These notes report only estimates from a machine-learned model of what the named methods would give, not calculations or measurements. Some random noise has been added.

As for one Na atom in an interstitial position at an interface site in the HfRh3/Si(111) stack (remark: an idealized interface), the segregation energy (best interface site versus semiconductor bulk, negative values favour pile-up) with ML-predicted r2SCAN comes out at about -1.4 eV.
The value we adopt for the ML-predicted HSE06 pairing energy (positive means attraction) for neutral pair from neutral constituents of the complex formed by substitutional titanium and substitutional niobium in Si is about 2.3 eV.
Applied to interstitial Li neighboring interstitial W in ZrSiO4 (I4_1/amd, tetragonal), ML-predicted HSE06 gives the binding energy (positive if they attract) (between neutral defects) as about 0.24 eV.
For the relaxed separation work (lower of the values for leaving the impurity on the film or on the substrate) of the Pd(001)-on-ZrO2(110) (polar orthorhombic hafnia structure) interface carrying a sheet density of 3.6e14 N atoms per cm² (remark: not checked against measurements), ML-predicted r2SCAN yields 0.8 J/m².
If ML-predicted HSE06 is used for N on Si's site next to interstitial Mn in zinc-blende SiGe (F-43m, an ordered alloy), the resulting binding energy (positive if they attract) (between neutral defects) is 2.3 eV.
Within the ML-predicted r2SCAN approximation, the interfacial segregation energy (energy at the preferred interface site, taking the semiconductor interior as zero) for In substituting for Si at an interface site in the PtGe2/Si(100) stack (remark: an idealized interface) takes the value -1.54 eV.
